A fitted model's guesses for real and hypothetical materials:

Formula, Symmetry, Functional, Reflectance (650 nm) [%]
Ag₉Ga₂Al, P4/mmm, ML-r2SCAN, 86.8
Ca₁₄Zr₄In₁₇Ag₂₁, P6̄m2, ML-r2SCAN, 61.9
V₂Ca₅Pt, I4/mmm, ML-r2SCAN, 56.3
La₂Zr₆Si₃, P6̄2m, ML-r2SCAN, 54.6
ordered Ti₂Al₁.₂In₀.₈ZnNi, P6̄m2, ML-r2SCAN, 55.9
LaScTe₂, R3m, ML-r2SCAN+rVV10, 28.5
Sm₃YGa₈Fe₆Mo₂, P3m1, ML-r2SCAN, 54.1
TiNi₁₄Si, Im3̄m, ML-r2SCAN, 65.7
La2Zn7MoPd, Cmcm, ML-r2SCAN, 60.1
Lu12MnCu7Rh4, C2/m, ML-r2SCAN, 54.9
ordered Cd₀.₉₃₇₅Zn₀.₀₆₂₅, P6̄m2, ML-r2SCAN, 81.7
Sc₃Cu₂IrSn₃, P6̄2m, ML-r2SCAN, 50.1
Pd5ZnAs, P4/mmm, ML-r2SCAN, 62.6
Er₆Cu₁₆Al₇, Fm3̄m, ML-r2SCAN, 65.5
HfVAsIr₆W₃, P4/mmm, ML-r2SCAN, 55.8
Ba2Hf6ScAl13Sn3, P4/mmm, ML-r2SCAN, 54.5
TiRh₂Ag, P4/mmm, ML-r2SCAN, 63.2
Si2FeAu, P4/mmm, ML-r2SCAN, 53.6
PdNiAgSb, F4̄3m, ML-r2SCAN, 39.7
Zr₂₀WBi₁₁, Amm2, ML-r2SCAN, 53.7
LaY₃Al₂Ga₆Mo₈, P6̄m2, ML-r2SCAN, 55.1
La₂Mn₈Ir₁₅Rh, I4, ML-r2SCAN, 61.8
B2 DyMg, -, ML-r2SCAN, 55.9
La₃ZnGaSi₂Pt₂, C2/m, ML-r2SCAN, 51.8
La₂MgMn₃Nb₂Al₁₀Au₄, P4/nmm, ML-r2SCAN, 54.0
Y₃Pd₇Ir₂, R3̄m, ML-r2SCAN, 61.0
Sc₃Cu₄, Pmma, ML-r2SCAN, 57.5
ZrTa₂B₆, P6/mmm, ML-r2SCAN, 67.5
IrGaSn₄, I4/mcm, ML-r2SCAN, 61.2
Sr₅Cd₂Hg₅Sb₅, P4/nmm, ML-r2SCAN, 46.5
CaPdCuSi₂, I4̄m2, ML-r2SCAN, 61.9
Ti₄SiB₆, P6̄m2, ML-r2SCAN, 53.0